Machine-learning estimates, not calculations

sapphire (Al₂O₃), pair made of interstitial hydrogen and substitutional niobium on the aluminum site (Hᵢ–Nb(Al)) / surrogate DFT-HSE06 / binding energy Eb for Nb(Al)× + Hᵢ• ⇌ (Nb(Al)–Hᵢ)• (positive if bound): 1.15 eV
ordered Hf₀.₅Zr₀.₅O₂ (space group Pc), pair made of substitutional phosphorus on the zirconium site and substitutional lanthanum on the zirconium site (PZr–LaZr), compositionally ordered alloy / estimated DFT-HSE06 / binding energy Eb for neutral defects (positive if bound): 4.57 eV
β-Si₃N₄, pair made of substitutional magnesium on the silicon site and substitutional iodine on the nitrogen site (MgSi–IN) / ML-estimated DFT-HSE06 / binding energy Eb for I(N)•• + Mg(Si)′ ⇌ (I(N)–Mg(Si))• (positive if bound): 2.53 eV
monoclinic ZrO2 (space group P21/c), Cd on Zr's site next to F on O's site / ML-estimated DFT-HSE06 / binding energy Eb for Cd(Zr)′ + F(O)• ⇌ (Cd(Zr)–F(O))× (positive if bound): 0.65 eV
4H-SiC (space group P6₃mc), pair made of substitutional zinc on the carbon site and substitutional palladium on the carbon site (ZnC–PdC) / ML-DFT-HSE06 / binding energy Eb for neutral defects (positive if bound): 1.75 eV
monoclinic HfO₂ (space group P2₁/c), pair made of interstitial nitrogen and substitutional phosphorus on the oxygen site (Nᵢ–P(O)) / ML-predicted DFT-HSE06 / binding energy Eb for P(O)′ + Nᵢ′′′ ⇌ (P(O)–Nᵢ)′′′′ (positive if bound): -0.34 eV
wurtzite AlN, pair made of substitutional phosphorus on the nitrogen site and substitutional cadmium on the aluminum site (PN–CdAl) / ML-estimated DFT-HSE06 / binding energy Eb for Cd(Al)• + P(N)•• ⇌ (Cd(Al)–P(N))••• (positive if bound): 2.74 eV
ZnO (zinc oxide), defect pair of potassium at the zinc position and a zinc interstitial / ML-DFT-HSE06 / binding energy Eb for n-type limit, EF = Ec (positive if bound): 1.73 eV
zinc-blende GaAs (space group F-43m), pair made of a missing gallium atom and substitutional chlorine on the arsenic site (VGa–ClAs) / ML-DFT-HSE06 / binding energy Eb for p-type limit, EF = Ev (positive if bound): 1.63 eV
hexagonal GeO₂, pair made of substitutional hafnium on the germanium site and substitutional carbon on the oxygen site (HfGe–CO) / estimated DFT-HSE06 / binding energy Eb for C(O)′′ + Hf(Ge)× ⇌ (C(O)–Hf(Ge))′′ (positive if bound): 0.46 eV
beta-Ga2O3 (space group C2/m), Mg on Ga's site next to W on Ga's site / surrogate DFT-HSE06 / binding energy Eb for Mg(Ga)′ + W(Ga)•• ⇌ (Mg(Ga)–W(Ga))• (positive if bound): 0.87 eV
2H-MoS₂ (space group P6₃/mmc), pair made of interstitial sodium and substitutional magnesium on the molybdenum site (Naᵢ–Mg(Mo)) / ML-predicted DFT-HSE06 / binding energy Eb for n-type limit, EF = Ec (positive if bound): 1.34 eV
alpha-quartz SiO2 (space group P3221), O on Si's site next to interstitial K / ML-estimated DFT-HSE06 / binding energy Eb for p-type limit, EF = Ev (positive if bound): -0.44 eV
wurtzite GaN, pair made of substitutional silicon on the nitrogen site and substitutional aluminum on the gallium site (SiN–AlGa) / ML-DFT-HSE06 / binding energy Eb for neutral defects (positive if bound): -0.16 eV
MgO (space group Fm-3m), interstitial Mn next to interstitial N / ML-DFT-HSE06 / binding energy Eb for Mnᵢ••• + Nᵢ• ⇌ (Mnᵢ–Nᵢ)•••• (positive if bound): -0.24 eV